# Output of a DFT surrogate

At the ML-r²SCAN+rVV10 with HSE06 band edges level, an orthorhombic Ca2SnO4(010)/cubic InSb(110) heterostructure shows a valence offset (film less substrate) of -3.0 eV.
At the ML-r²SCAN+rVV10 with HSE06 band edges level, P63mc BeO(11-20) on Pm-3m BaSnO3(100) shows a valence offset (film less substrate) of -0.6 eV.
At the ML-r²SCAN+rVV10 with HSE06 band edges level, a β-BaCu4S3(010)/cubic GaAs(110) heterostructure shows a valence offset (film less substrate) of 0.4 eV.
At the ML-r²SCAN+rVV10 with HSE06 band edges level, a tetragonal NiF2(110)/cubic SiGe(110) heterostructure shows a valence offset (film less substrate) of -3.5 eV.